Approximate values from a learned model for materials that may not exist (not calculations):

With ML-DFT-HSE06, we obtain for MnCuO3 (P-1) an E_form of -1.3 eV/atom.